Pb2Sn3Cu15 (space group No. 44) by ML-HSE06 -> estimated band gap 0.0 eV
NiTa2O4Te2 (space group No. 6) by ML-r2SCAN+rVV10 -> formation energy -1.9 eV per atom
bismuth sulphide (Bi2S3) (space group No. 166), vacancy-mediated Bi self-diffusion, ion charge: 3, path: the easiest by ML-r2SCAN+rVV10 on a learned potential's paths -> migration barrier 1.2 eV
WRu2O7 (space group No. 7), (010) surface plane by ML-r2SCAN+rVV10 -> surface energy 1.4 J/m²
I4/m Ti5Se4(110) on P-3m1 MgI2(0001) by ML-r2SCAN+rVV10 with HSE06 band edges (remark: this method failed a lab check) -> electron barrier 0.8 eV
Cu2ZnSiSe2S2 (space group C2), Co on Zn's site by ML-r2SCAN with HSE06 band edges (remark: further charges may be stable) -> transition level above valence band (0/-1) 1.6 eV
Ca2Y4O (space group No. 139), (101) surface plane by ML-r2SCAN+rVV10 -> work function 3.0 eV
Ba2NF (10-14) (R-3m) with a Co (0001) (P63/mmc) overlayer by ML-r2SCAN+rVV10 with HSE06 band edges (remark: this method failed a lab check) -> electron barrier 0.6 eV
GaMgNaF6 (space group No. 150) by ML-r2SCAN -> mean electron effective mass 0.6 electron masses
Au16B3 (space group No. 15) by ML-LDA -> shear modulus 23 GPa
TiTa7Sc10C12 (space group No. 212) by ML-r2SCAN -> estimated band gap 0.0 eV
Sn3Zn on a-Al2O3, interfacial oxygen 4.5 nm⁻² by ML-r2SCAN (remark: a learned potential made the glass; this method failed a lab check) -> effective work function 4.8 eV
C18H18ClFeN (space group No. 2) by ML-r2SCAN+rVV10 -> mean electron effective mass 10 electron masses
CoLa2RaS5 (space group No. 140), (001) surface plane by ML-r2SCAN+rVV10 -> surface energy 0.9 J/m²
amorphous Ta37Sn16Se30Te17 by ML-r2SCAN (remark: a learned potential made the glass) -> static dielectric constant 22
β-Al1.25Ga0.75O3/β-Al1.5In0.5O3 on β-Ga2O3(001) by an ML model of a dielectric-dependent hybrid + SOC (remark: this method failed a lab check) -> electron barrier from the first layer into the second -0.3 eV